Rb3Na5Gd3I4Cl13 [I-4m2] / ML-r2SCAN+rVV10 / effective mass of holes 3.14 m0
a-HfO<sub>2</sub>/SnSi<sub>3</sub> interface / ML-r2SCAN meta-GGA (remark: a learned potential made the glass) / work of separation W<sub>sep</sub> without relaxation 1.51 J/m2
In6MoO12 [R-3], N on O's site / ML-r2SCAN with HSE06 band edges (remark: further charges may be stable) / charge-state transition level (+/0) referenced to the VBM 1.54 eV
monoclinic Bi<sub>2</sub>Cr<sub>4</sub>O<sub>15</sub> [C2], Bi<sub>i</sub> center / ML-HSE06 hybrid DFT (remark: further charges may be stable) / charge-state transition level (+/0) referenced to the VBM 2.34 eV
amorphous SiO<sub>2</sub>/HfO<sub>2</sub> with a mixed-oxide dipole layer (75% Th, 25% La) / ML-r2SCAN meta-GGA (remark: a learned potential made the glass; this method failed a lab check; the HfO2 is largely crystalline) / threshold voltage shift ΔV<sub>th</sub> -0.457 V
FeSe<sub>2</sub> (101) covered by CuAlS<sub>2</sub> (110) / ML-r2SCAN+rVV10 with HSE06 band edges / valence band step from FeSe<sub>2</sub> to CuAlS<sub>2</sub> -0.34 eV
Si (111) covered by Na<sub>2</sub>HgO<sub>2</sub> (110), lattice match 2 / ML-r2SCAN+rVV10 with HSE06 band edges / valence band step from Si to Na<sub>2</sub>HgO<sub>2</sub> -1.82 eV
hexagonal gallium monotelluride [P6<sub>3</sub>/mmc], F<sub>Te</sub> center / ML-DD-RSH-CAM (remark: further charges may be stable) / acceptor ionization energy (0/-) 0.32 eV
orthorhombic O<sub>12</sub>ThV<sub>4</sub> [Pbcn] / ML-r2SCAN meta-GGA (remark: without LO-TO splitting) / highest phonon wavenumber at q = 0 (without LO–TO splitting) 1061 1/cm
YBe4Al [I4mm] / ML-r2SCAN meta-GGA / K<sub>0</sub> 95 GPa
As1 Eu1 Rb1 Se3 [P2₁/c] / ML-r2SCAN+rVV10 / estimated energy band gap 0.29 eV
orthorhombic CuGd<sub>4</sub>LiO<sub>8</sub> (010) [Cmmm] / an ML model of the study of adsorption in HSE06 (starting from r2SCAN's structures) / adsorption energy E<sub>ads</sub> of H at the HSE06 level -1.72 eV
Li7Pb2 [P-3m1], (01-12) surface / an ML model of the study of adsorption in HSE06 (starting from r2SCAN's structures) / HSE06 adsorption energy of OH -1.83 eV
CsK4Na3Mg12O16 [P1] / ML-r2SCAN meta-GGA / conduction-band effective mass 0.44 m0
Si channel with an a-Hf<sub>0.9</sub>Si<sub>0.1</sub>O<sub>1.45</sub>N<sub>0.36</sub> dielectric / ML-r2SCAN with hybrid band edges (remark: a learned potential made the glass; this method failed a lab check) / conduction band step from Si to Hf<sub>0.9</sub>Si<sub>0.1</sub>O<sub>1.45</sub>N<sub>0.36</sub> 1.25 eV
Pb (001) on a rutile-type MgF<sub>2</sub> (110) substrate / ML-r2SCAN+rVV10 (remark: this method failed a lab check) / work of separation 0.33 J/m2
Pmc21 AlGaN2(010) [wurtzite (10-10)] on P-3m1 SrMg2As2(0001), fit 2 / ML-r2SCAN+rVV10 (remark: this method failed a lab check) / work of separation 1.45 J/m2
triclinic Na<sub>2</sub>C<sub>2</sub>O<sub>2</sub>N<sub>8</sub>·4H<sub>2</sub>O [P-1] / ML-r2SCAN+rVV10 (remark: without LO-TO splitting) / highest phonon wavenumber at q = 0 (without LO–TO splitting) 3651 1/cm
Ga<sub>0.375</sub>In<sub>0.625</sub>Sb/InSb, strained to InAs<sub>0.5</sub>P<sub>0.5</sub> (001) / ML-HSE06 with spin–orbit coupling (remark: this method failed a lab check) / valence band step from InSb to In<sub>0.625</sub>Ga<sub>0.375</sub>Sb -0.09 eV
monoclinic Ir<sub>5</sub>Mg<sub>4</sub>Ru<sub>15</sub>Ti<sub>12</sub>Zn<sub>4</sub> [P2/m] / ML-r2SCAN meta-GGA / rigidity modulus 100 GPa
Zr2Se3SO16 [Cm], (11-1) surface, from the bulk band edges / ML-HSE06 hybrid DFT / valence band maximum below the vacuum level 9.65 eV
Si [I41/amd], dilute Ge solute / ML-r2SCAN meta-GGA / enthalpy of dissolution of the solute from its elemental form 0.25 eV
cubic manganese(II) aluminate [Fd-3m], O<sub>i</sub> center, under the most favorable growth conditions for the defect / ML-r2SCAN with HSE06 band edges (remark: further charges may be stable) / energy of defect formation with the Fermi level at the gap centre 3.15 eV
Y4MgMn3O12 [P-1] / ML-r2SCAN+U / effective mass of holes 1.49 m0